TiO2 in I41/amd, No. 141, vanadium incorporated on the Ti sublattice | ML-r2SCAN with HSE06 band edges (remark: further charges may be stable) | (+/0) defect level above the top of the valence band: 2.32 eV
melt-quenched amorphous Ge-Se-As (42 at.% Se and 14 at.% As, balance Ge) | ML-HSE06 (remark: a learned potential made the glass) | predicted energy gap excluding band tails: 1.71 eV
CaNiP4O12 in C2/c | ML-r2SCAN and HSE06 | static εr: 5.53
Pt (100) [Fm-3m]/Li2O (111) [Fm-3m] | ML-r2SCAN+rVV10 with HSE06 band edges (remark: this method failed a lab check) | φBn: 4.41 eV
NdNa3Br6 in R-3, No. 148, (0001) face | ML-r2SCAN+rVV10 (remark: 4f levels left out) | valence band maximum below the vacuum level: 7.37 eV
AgCaAs in Cm, No. 8, (0 1 0) face, from the bulk band edges | ML-r2SCAN | valence band maximum below the vacuum level: 3.63 eV
interface of GaSb with CdSe on AlSb(001) | ML-HSE06+SOC (remark: this method failed a lab check) | barrier height for holes going from GaSb to CdSe: 1.41 eV
amorphous Si61Mg29Sc5Ti5 oxide | ML-r2SCAN (remark: a learned potential made the glass) | formation energy per atom: -2.96 eV/atom
Fe5Ti4U in P4/m, No. 83, (1 2 0) face | ML-r2SCAN | work function Φ: 3.66 eV
Co3VP3O12 in P-1, No. 2 | ML-r2SCAN | ΔEf: -2.13 eV/atom
TiN (100) contact to ML MoSSe (Se side down) | ML-r2SCAN+rVV10 | unrelaxed separation energy per unit area: 0.64 J/m²
SnCdO3 in R-3, No. 148, (10-17) face | ML-r2SCAN | surface energy per unit area: 1.09 J/m²
NbRh/InP (110) metal-semiconductor junction | ML-r2SCAN with HSE06 band edges (remark: this method failed a lab check) | φBn: 0.34 eV
Sc7YCa4Te16 in Ccc2, No. 37, (1 1 0) face | ML-r2SCAN | surface energy per unit area: 0.45 J/m²
TaCuGe in Pnma | ML-r2SCAN | rigidity modulus: 83 GPa
LaGaO3/Sr0.5Pb0.5TiO3 on NaNbO3(001) | an ML model of a dielectric-dependent hybrid+SOC (remark: this method failed a lab check) | barrier height for holes going from LaGaO3 to Sr0.5Pb0.5TiO3: -1.24 eV
crystalline Nb3HfC4 on amorphous Al2O3 with 4.5 O/nm² between them | ML-r2SCAN (remark: a learned potential made the glass; this method failed a lab check) | effective metal work function: 4.06 eV
Yb on Ge(111) | ML-r2SCAN with HSE06 band edges (remark: this method failed a lab check) | φBn: 0.41 eV
Mn5SO12H8 in P-1, No. 2, at 300 K | ML-r2SCAN+U | lattice thermal conductivity without isotope scattering: 2.44 W/(m·K)
CoScYO4 in Fd-3m, No. 227 | ML-r2SCAN+U+rVV10 | CBM effective mass: 1.76 m_e
Co(0001) on HfO2(111) (baddeleyite structure) | ML-r2SCAN+rVV10 with HSE06 band edges | φBn: 1.90 eV
Ag2GaInBe2Te6 in C2221, No. 20, (1 0 1) face | ML-r2SCAN+rVV10 | valence band maximum below the vacuum level: 5.41 eV
La6Lu2Sc7Ga4 in Amm2 | ML-r2SCAN | ωp: 1.63 eV
Ni6Tc2Ga4V3Zr in I-4, No. 82 | ML-r2SCAN | ωp: 1.65 eV